Task: estimate the ML-r2SCAN+rVV10 with HSE06 band edges result for Imma Zn2SnO4(010) [spinel (110)] on Fd-3m Si(100).
Answer: conduction band offset E_c(Zn₂SnO₄) − E_c(Si) -0.61 eV